# Machine-learning estimates (not calculations)

Q: What does ML-DFT (r2SCAN) give for the Li2MgGa(01-18) surface in No. 166?
A: The WF is 3.61 eV.